{"compound": "SrLaMnTaO₆", "space_group": "No. 4", "method": "ML-HSE06, on the structure from r2SCAN", "ε_inf": 4.25}
{"compound": "SrSn₂Se₄", "space_group": "No. 62", "method": "ML-DFT (r2SCAN)", "clamped-ion permittivity ε∞ computed with the r2SCAN functional": 8.1}
{"compound": "iron diphosphide (FeP₂)", "space_group": "No. 58", "method": "ML-DFT (r2SCAN)", "clamped-ion permittivity ε∞ computed with the r2SCAN functional": 18.6}
{"compound": "BaCa₂Sn₂O₇", "space_group": "No. 44", "method": "ML-hybrid DFT (HSE06)", "ε_inf": 3.68}
{"compound": "LiCuP₂S₆", "space_group": "No. 84", "method": "ML-DFT (r2SCAN)", "ε_inf": 5.08}
{"compound": "BaAg₂SnSeS₃", "space_group": "No. 1", "method": "ML-r2SCAN and r2SCAN+rVV10", "ε_inf": 6.40}
{"compound": "BaAlSi₄O₃N₅", "space_group": "No. 36", "method": "ML-hybrid DFT (HSE06)", "ε_inf": 3.41}
{"compound": "SrHfCl₄F₂", "space_group": "No. 2", "method": "ML-DFT (r2SCAN)", "ε_inf": 2.80}
{"compound": "NaHoTi₂O₆", "space_group": "No. 11", "method": "ML-DFT (r2SCAN)", "ε_inf": 5.12}
{"compound": "LuSc₃O₆", "space_group": "No. 84", "method": "ML-hybrid DFT (HSE06)", "ε_inf": 4.01}
{"compound": "RbMn(SO3)(SO4)", "space_group": "R-3m", "method": "ML-hybrid DFT (HSE06)", "ε_inf": 2.49}
{"compound": "Lu₂HfO₄Se", "space_group": "No. 166", "method": "ML-hybrid DFT (HSE06)", "ε_inf": 4.93}
{"compound": "HoSnF₇", "space_group": "No. 12", "method": "ML-DFT (r2SCAN)", "clamped-ion permittivity ε∞ computed with the r2SCAN functional": 2.16}
{"compound": "Mg2V2O7", "space_group": "C2/c", "method": "ML-hybrid DFT (HSE06)", "ε_inf": 3.19}
{"compound": "Rb6SeI4", "space_group": "P4/mnc", "method": "ML-r2SCAN and r2SCAN+rVV10", "ε_inf": 2.84}
{"compound": "SnZrTi2O8", "space_group": "C2/c", "method": "ML-hybrid DFT (HSE06)", "ε_inf": 4.85}
{"compound": "neodymium hydroxychloride (Nd(OH)₂Cl)", "space_group": "No. 11", "method": "ML-hybrid DFT (HSE06)", "ε_inf": 3.21}
{"compound": "MgGa2SiN4", "space_group": "I-42m", "method": "ML-DFT (r2SCAN)", "clamped-ion permittivity ε∞ computed with the r2SCAN functional": 4.75}
{"compound": "TaSeF3", "space_group": "P-1", "method": "ML-hybrid DFT (HSE06)", "ε_inf": 3.67}
{"compound": "AuAsSe2", "space_group": "C2/c", "method": "ML-hybrid DFT (HSE06)", "ε_inf": 8.6}
{"compound": "LiBa₂ReN₄", "space_group": "No. 11", "method": "ML-DFT (r2SCAN)", "clamped-ion permittivity ε∞ computed with the r2SCAN functional": 5.03}
{"compound": "ordered AgTlMg₀.₅Zn₀.₅SiTe₄", "space_group": "No. 1", "method": "ML-DFT (r2SCAN)", "clamped-ion permittivity ε∞ computed with the r2SCAN functional": 8.8}
{"compound": "Gd4As4O11S", "space_group": "Pna21", "method": "ML-DFT (r2SCAN)", "ε_inf": 4.49}
{"compound": "PbGa₈O₁₂F₄", "space_group": "No. 12", "method": "ML-DFT (r2SCAN)", "ε_inf": 3.59}
{"compound": "Sr₆Ge₃Se₄S₈", "space_group": "No. 62", "method": "ML-hybrid DFT (HSE06)", "ε_inf": 5.05}
{"compound": "Ca2OsO4", "space_group": "Pbca", "method": "ML-PBEsol+U", "ε_inf": 6.40}
{"compound": "SrScO(BO₃)", "space_group": "No. 56", "method": "ML-hybrid DFT (HSE06)", "ε_inf": 3.17}
{"compound": "Al₂Si₄O₁₁", "space_group": "No. 15", "method": "ML-DFT (r2SCAN)", "clamped-ion permittivity ε∞ computed with the r2SCAN functional": 2.39}
{"compound": "vivianite-type Co₃(PO₄)₂·8H₂O", "method": "ML-HSE06, on the structure from r2SCAN+U", "ε_inf": 2.55}
{"compound": "CaLa2MgO5", "space_group": "Immm", "method": "ML-hybrid DFT (HSE06)", "ε_inf": 3.98}
{"compound": "BiMgO₃", "space_group": "No. 146", "method": "ML-DFT (r2SCAN)", "clamped-ion permittivity ε∞ computed with the r2SCAN functional": 5.14}
{"compound": "CdFeGaO₄", "space_group": "No. 91", "method": "ML-r2SCAN+U and HSE06", "ε_inf": 4.33}